Throughout this document, values are a machine-learned model's estimates of what the named functional would produce, not calculations or measurements. Some random noise has been added.

Property: binding energy (positive if they attract) (between neutral defects); system: the Cl interstitial neighboring the Mo interstitial (Cl(i)–Mo(i)) in silicon-I; ML-HSE value: -0.1 eV.
ML-HSE puts the complex binding energy (positive means attraction) for neutral defects for Hf on Ge's site next to In on Si's site in zinc-blende SiGe (F-43m, an ordered alloy) at -0.22 eV.
For the binding energy (positive if they attract) (between neutral defects) for Cd on the Si site adjacent to Co on the Ge site in zinc-blende Si$_{0.5}$Ge$_{0.5}$ (ordered alloy), the ML-HSE value is about 0.5 eV.
Checked the ML-HSE binding energy E_b (isolated defects minus complex) for neutral defects for the Re_Si–P_Si complex in zinc-blende GeSi (F-43m, an ordered alloy) and got 1.3 eV.
For reference, the ML-HSE incremental interstitial binding energy for the complex formed when Li at an interstitial site joins a cluster of one In substituted next to a vacancy in diamond-cubic Ge (remark: all defects neutral) is 1.5 eV.
Applied to the complex formed by sodium in an interstitial position and tantalum in an interstitial position ($\mathrm{Na_{i}}$–$\mathrm{Ta_{i}}$) in α-germanium, ML-HSE gives the binding energy (positive if they attract) (between neutral defects) as 0.6 eV.
With exchange and correlation described by ML-HSE, the binding energy of the complex for neutral defects (positive if bound) for a Se-for-Ge substitution neighboring a Ta-for-Ge substitution in zinc-blende SiGe (ordered alloy phase) is 1.2 eV.
The ML-HSE value of the E_bind (positive if bound) for neutral pair from neutral constituents for a W_i-Ta_Si pair in diamond cubic silicon (Fd-3m, #227) is 1.78 eV.
